Neural-network predictions.

Calculations on Y4PSe2S [Cm] with ML-DFT (r2SCAN) yield a vibrational free energy F_vib at T = 100 K of 27.7 meV atom⁻¹.